Values estimated by a neural network for materials that may not exist

With ML-r2SCAN, we obtain for In1 Ti3 Zr4 in R-3m an absorption cross section per particle volume (C_abs/V) for a small sphere immersed in water, 700 to 1350 nm of 4.56 μm²/μm³. Calculations on CsTm(SeO3)Br2 in P21/c with ML-r2SCAN yield an elastic constant C44 of 10.5 GPa.